Rough figures, taken from calculations and perturbed at random

monoclinic HfO2, Al_Hf-Si_Hf complex by approximate HSE06 (remark: some electrons of Al_Hf–Si_Hf(-3) may be the host's own; some electrons of Si_Hf(-2) may be the host's own) → complex binding energy with E_F at the conduction band's bottom 0.21 eV
cubic BN, +2 state of diffusing Zn interstitials by approximate r2SCAN → long-range migration barrier (in all three dimensions) 1.03 eV
low quartz (SiO2), Ge-on-Si substitution paired with a single N atom replacing O at nearest-neighbour distance by approximate HSE06 → (+2/+1) level measured from the valence band maximum 0.63 eV
bulk 2H-WSe2, P on Se's site next to a vacancy of Se by approximate HSE06 → binding energy with the Fermi level at mid-gap 0.12 eV
diamond cubic Si, complex of substitutional sulfur on the silicon sublattice and interstitial chlorine by approximate HSE06 → binding energy (positive if they attract) (S_Si(0) + Cl_i(+1) → S_Si–Cl_i(+1)) 1.79 eV
Si2N2O (Cmc21), mobile interstitial Ta in charge state +2, orthorhombic, unpaired electrons: 3 by approximate r2SCAN → activation energy for migration (along [0 0 1]) 0.92 eV
InGaAs2 (P-4m2), N migration by the vacancy mechanism, ordered zinc-blende, on As's site, paired with a vacancy of As, charge +1 by approximate r2SCAN → migration energy (along [1 0 0]) 2.19 eV
hexagonal La2O3, nearest-neighbor pair of substitutional strontium on the lanthanum sublattice and nitrogen at an oxygen site by approximate HSE06 (remark: N_O–Sr_La(+6) may not be converged; the host may rearrange around N_O–Sr_La(+4); N_O–Sr_La(+4) may not be converged) → thermodynamic charge transition level (+6/+4) from the valence band 1.2 eV
ZrSiO4, Ar interstitial in charge state 0, zircon-type by approximate r2SCAN (remark: In r2SCAN a form with the displaced host atom further from the guest, or the host further rearranged, lies up to 0.2 eV below the lowest compact form) → migration barrier (along [0 0 1]) 0.18 eV
zinc-blende CdTe, Na replacing a Cd atom paired with a V_Te vacancy by approximate HSE06 → binding energy at E_F = the valence band's top 1.15 eV
bixbyite In2O3 (Ia-3), complex of tin at an indium site and a zinc atom occupying an indium site by approximate HSE06 → binding energy in the neutral charge state 2.06 eV
InGaZnO4 (P2/m), Si on the Ga sublattice as a nearest neighbour of Hf substituting for In, an ordered alloy by approximate HSE06 → pair binding energy at total charge +2 -0.65 eV
CaF2, vacancy-assisted In on Ca sites (with V_Ca) in the -1 charge state, fluorite-type by approximate r2SCAN → migration barrier (in all three dimensions) 2.05 eV
cuprite (Cu2O), nearest-neighbor pair of a missing Cu atom and substitutional Cl on the O sublattice by approximate HSE06 → binding energy when E_F lies at mid-gap 2.43 eV
TaC (Fm-3m), Re(Ta) diffusing via V(Ta), rock-salt by approximate r2SCAN (remark: The lowest form has the vacancy as far from the guest as the definition allows, so they may repel, and be kept together only by the definition) → diffusion barrier (in all three dimensions) 5.05 eV
4H-SiC (P63mc), B on C's site next to P on C's site by approximate HSE06 → energy released by the reaction B_C(0) + P_C(+1) → B_C–P_C(+1) 0 eV
molybdenite (MoS2) (P63/mmc), N on S's site next to Nb on Mo's site by approximate HSE06 → binding energy (positive if they attract) (N_S(0) + Nb_Mo(-1) → N_S–Nb_Mo(-1)) 0.02 eV
zinc-blende InP, C on P's site next to Si on In's site by approximate HSE06 → equilibrium binding energy at the conduction band's bottom 0.24 eV
SiGe, ordered as zinc blende (the real alloy is random), Ga on Si's site next to interstitial O by approximate HSE06 → binding energy for E_F pinned at the valence band's top -0.21 eV
zinc-blende ZnS, Ag on Zn's site next to interstitial H by approximate HSE06 → +1/0 thermodynamic level below the CBM 3.36 eV
wurtzite AlN, Be on Al's site next to C on N's site by approximate HSE06 → binding energy for E_F pinned at mid-gap -0.99 eV
TiO2 (I41/amd), hafnium migration by the interstitial mechanism, anatase, charge +4 by approximate r2SCAN → activation energy for migration (in all three dimensions) 2.27 eV
rhombohedral LaAlO3, N_O-V_La complex by approximate HSE06 → thermodynamic charge transition level (+1/-3) from the valence band 2.1 eV
alpha-Al2O3, C occupying one Al site immediately neighbouring C occupying one Al site by approximate HSE06 (remark: the host may rearrange around C_Al–C_Al(0); C_Al–C_Al(0) may not be converged) → defect-pair binding energy for C_Al(0) + C_Al(0) → C_Al–C_Al(0) 5.28 eV
GaAs (F-43m), interstitial hafnium diffusion, zinc-blende, charge +2, unpaired electrons: 2 by approximate HSE06 (remark: The search reached its limit of time before it had tried every likely hop, so a lower path is likelier than usual; If the spin changes on the way, to 0 unpaired electrons, the barrier in r2SCAN could be as low as 0.98 eV; If the spin changes on the way, to 0 unpaired electrons, the barrier in HSE06 could be as low as 1.01 eV) → migration barrier (in all three dimensions) 1.85 eV
WS2, Se_S-V_S pair in the 0 charge state, bulk 2H by approximate r2SCAN (remark: At the highest saddle the closed shell isn't the lowest electronic state; If the spin changes on the way, to 2 unpaired electrons, the barrier in r2SCAN could be as low as 3.18 eV; If the spin changes on the way, to 2 unpaired electrons, the barrier in HSE06 could be as low as 3.23 eV) → kinetic barrier to long-range diffusion (within the (0 0 1) plane) 2.93 eV
GaP, -3 state of vacancy-assisted La on Ga sites (with V_Ga), zinc-blende by approximate r2SCAN (remark: The r2SCAN search in 216 sites also met a path whose top is at only about 2.2 eV) → migration barrier (in all three dimensions) 2.93 eV
Y3Al5O12, Ru interstitial, q = +1, garnet, unpaired electrons: 1 by approximate HSE06 → energy barrier for diffusion (excluding formation) (along [1 1 1]) 1.05 eV
zinc-blende ZnSe (F-43m), aluminum atom occupying a zinc site paired with the selenium vacancy by approximate HSE06 (remark: the host may rearrange around Al_Zn–v_Se(-1)) → binding energy associated with Al_Zn(+1) + v_Se(0) + 2 e⁻ → Al_Zn–v_Se(-1) 0.71 eV
Ge (Fd-3m), Mn_i with charge +2, diamond-cubic, unpaired electrons: 5 by approximate r2SCAN → diffusion barrier (in all three dimensions) 0.26 eV
monoclinic ZrO2, interstitial O next to interstitial O by approximate HSE06 (remark: O_i–O_i(0) is lower with its parts further apart) → binding energy (positive if they attract) (O_i(0) + O_i(0) → O_i–O_i(0)) -0.15 eV
Ru (P63/mmc), F_int, hcp by approximate r2SCAN → activation energy for migration (along [0 0 1]) 0.36 eV